Machine-learning estimates, not calculations

estimated r2SCAN+rVV10 predicts that D03 LaMg3(110) with a cubic LaPt2(110) overlayer has a work of separation of 2.72 J m⁻². estimated r2SCAN+rVV10 predicts that orthorhombic ZrPtGe(001) with a hexagonal Ti2GaC(0001) overlayer has a work of separation of 4.51 J m⁻². estimated r2SCAN+rVV10 gives cubic AgBr(100) with a hexagonal CuScO2(10-10) overlayer a work of separation of 0.57 J m⁻². estimated r2SCAN+rVV10 predicts that C15 YNi2(110) with a η′-Cu6Sn5(100) overlayer has a work of separation of 3 J m⁻².